Estimates for ideal, clean interfaces

## Fddd TiSi2(010) on F-43m InP(110)
ML-r²SCAN+rVV10 results
remark: this method failed a lab check: work of separation
work of separation: 1.48 J m⁻²

## LiI(100) [Fm-3m] on top of SiC(110) [F-43m]
ML-r²SCAN+rVV10 results
work of separation: 0.4 J m⁻²

## Os(10-10) [P6_3/mmc] on top of Ag3PO4(100) [P-43n]
ML-r²SCAN+rVV10 results
remark: this method failed a lab check: work of separation
work of separation: 2.2 J m⁻²

## LaZn(110) [Pm-3m] on top of LiAlGe(110) [F-43m]
ML-r²SCAN+rVV10 results
remark: this method failed a lab check: work of separation
work of separation: 1.75 J m⁻²

## Ti(0001) on SrMoO3(110) (cubic perovskite structure)
ML-r²SCAN+rVV10 results
remark: this method has passed no lab check, and failed one on pairs that react
work of separation: 3.67 J m⁻²

## Li(110) [Im-3m] on top of SnWO4(010) [Pnna]
ML-r²SCAN+rVV10 results
remark: this method failed a lab check: work of separation
work of separation: 2.07 J m⁻²

## Ru(0001) [P6_3/mmc] on top of CdTe(111)B [F-43m]
ML-r²SCAN+rVV10 results
remark: this method failed a lab check: work of separation
work of separation: 2.15 J m⁻²

## Ba(110) on Mo5Si3(101) (W5Si3 structure)
ML-r²SCAN+rVV10 results
remark: this method has passed no lab check, and failed one on pairs that react
work of separation: 2.1 J m⁻²

## Cu2SnTe3(010) [Imm2] on top of CuAlTe2(110) [I-42d]
ML-r²SCAN+rVV10 results
remark: this method failed a lab check: work of separation
work of separation: 0.93 J m⁻²

## MoP(10-10) [P-6m2] on top of TiRe(111) [Pm-3m]
ML-r²SCAN+rVV10 results
work of separation: 4.49 J m⁻²

## VTc(110) [Pm-3m] on top of Bi2OS2(001) [P4/nmm]
ML-r²SCAN+rVV10 results
remark: this method failed a lab check: work of separation
work of separation: 2.56 J m⁻²

## NdS2(100) [P2_1/c] on top of LaInO3(001) [Pnma]
ML-r²SCAN+rVV10 results
work of separation: 1.22 J m⁻²

## ScSb(100) [Fm-3m] on top of LaP(100) [Fm-3m]
ML-r²SCAN+rVV10 results
remark: this method failed a lab check: work of separation
work of separation: 1.55 J m⁻²

## I4/mcm Zr2Ni(110) on P63/mmc Er(10-10)
ML-r²SCAN+rVV10 results
work of separation: 2.99 J m⁻²

## Sc5Ge3(10-10) [P6_3/mcm] on top of Ba2MgWO6(110) [Fm-3m]
ML-r²SCAN+rVV10 results
remark: this method failed a lab check: work of separation
work of separation: 2.13 J m⁻²

## YbIn(100) [Pm-3m] on top of InGaN2(010) [Pmc2_1] [wurtzite (10-10)]
ML-r²SCAN+rVV10 results
remark: this method failed a lab check: work of separation
work of separation: 2.29 J m⁻²

## P63/mmc Ru2B3(10-11) on Fm-3m Al(100)
ML-r²SCAN+rVV10 results
work of separation: 3.39 J m⁻²

## SrHBr(001) [P4/nmm] on top of Pb2OClF(001) [Cmme]
ML-r²SCAN+rVV10 results
work of separation: 0.49 J m⁻²

## W(111) [Pm-3n] on top of Ti2InN(0001) [P6_3/mmc]
ML-r²SCAN+rVV10 results
work of separation: 5.13 J m⁻²

## Be(0001) on AlN(11−20) (wurtzite structure)
ML-r²SCAN+rVV10 results
remark: this method failed its lab check
work of separation: 1.76 J m⁻²

## PrCd(100) [Pm-3m] on top of InBi(001) [P4/nmm]
ML-r²SCAN+rVV10 results
work of separation: 1.73 J m⁻²

## Fe2B(001) [I4/mcm] on top of HfSe3(001) [P2_1/m]
ML-r²SCAN+rVV10 results
remark: this method failed a lab check: work of separation
work of separation: 1.74 J m⁻²

## As(0001) [R-3m] on top of TaSb2(10-1) [C2/m]
ML-r²SCAN+rVV10 results
work of separation: 0.44 J m⁻²

## Ta2O5(100) [C2/c] on top of ZrS2(0001) [P-3m1]
ML-r²SCAN+rVV10 results
work of separation: 0.28 J m⁻²